Estimates, from a fitted model

# ML-estimated Debye temperature [K]; ML-estimated volume modulus [GPa]; ML-estimated coefficient of thermal conductivity [W/m·K]
Nb1.1Te1.54S0.46, 190 48.2 2.98
Ni2Pt5, 289 254 63
NbTi0.97Hf0.03Zr, 205 109 13.7
TmZrP, 312 104 14.6
CuZn2As2, 266 70 12.2
PrCoSn2, 257 83 13.3
LaPd9Si4, 278 158 14.7
PtPd3, 268 219 66